All values below are estimates from a machine-learned model of what the named method would give, not calculations or measurements. Some random noise has been added.

Estimated neutral-pair binding energy (positive when the pair is more stable than its separate neutral parts) for the nearest-neighbour configuration of Pd substituting for Mo and the P-on-Se substitution in 1L MoSe2 (ML-HSE): about 1.1 eV.
For the interface segregation energy (lowest-energy interface site minus semiconductor bulk site) of HfGe2 on Si(110) with S at a site normally held by Si at the interface (remark: an idealized interface), ML-r²SCAN yields -2.8 eV.
The ML-HSE number for the Eb for neutral pair from neutral constituents (positive means attraction) of the vacancy–manganese complex (v_O–Mn_Cu) in cuprite Cu2O is 0.7 eV.
For an overlayer of Cu(001) on TaN(110) (rock salt type) with 4.9e14 atoms/cm² of B at the buried interface (remark: not checked against measurements), ML-r²SCAN gives the impurity-modified work of separation as 3.7 J m⁻².
